Estimates, from a fitted model

# ML-estimated formation enthalpy [eV/atom]; ML-estimated total thermal conductivity [W/(m K)]; ML-estimated bulk modulus [GPa]; ML-estimated θ_D [K]
V4BP2: -0.88 19.0 213 639
Co2MnIn (Fm-3m): -0.10 16.2 146 309
Ba3CI2: -1.21 0.82 24.8 143
Pr3Re3As10: -0.67 3.11 109 292
KIn(SO4)2: -1.83 2.58 28.0 324
SiAs2PbF16: -2.49 0.88 19.4 212
RhS: -0.47 15.0 165 405
Ag3BiS3: -0.21 0.284 32.2 134
MgMoS4: -0.84 2.89 35.1 264
CuNaAg3Se3Au: -0.32 0.230 46.9 157
Mn2Te: -0.23 3.58 44.1 213
Ag8SnTe6: -0.17 0.268 41.6 142
Ba2In: -0.39 0.72 17.7 128
KLa2TeNO9: -2.23 1.25 77 345
BaO6: -0.81 1.08 24.4 221
SrAlS3: -1.77 1.33 43.0 297